# Machine-learning estimates for materials that may not exist (not calculations)

compound & functional & interface energy [J m⁻²] \\
\hline
Pd2Si/InGaP2(001) & ML-r2SCAN meta-GGA & 0.91 \\